Machine-learning estimates, not calculations

We ran ML-estimated r2SCAN+rVV10 on Pm-3m Rb3AuO(110) on Pbam Bi2Al4O9(010) and found that its work per unit area to separate the interface into two free surfaces is 1.21 J/m².
We ran ML-estimated r2SCAN+rVV10 on R-3m PdCoO2(01-12) on Pm-3m K3AuO(110) (remark: this method failed a lab check: work of separation) and found that its work per unit area to separate the interface into two free surfaces is 0.69 J/m².
When orthorhombic RuGa2(001) with a cubic BeTe(111)A overlayer is calculated with ML-estimated r2SCAN+rVV10, the work per unit area to separate the interface into two free surfaces is 1.37 J/m².
When cubic PbS(111) with a trigonal Ni2In3(10-10) overlayer is calculated with ML-estimated r2SCAN+rVV10 (remark: this method failed a lab check: work of separation), the work per unit area to separate the interface into two free surfaces is 1 J/m².